Values estimated by a neural network for possibly hypothetical materials.

ML-r2SCAN with HSE06 band edges run on Ag2MgGeO4 [Pc, monoclinic], missing Ge atom, in the growth that favours it most (remark: further charges may be stable) finished: formation energy (EF = Eg/2) = 4.93 eV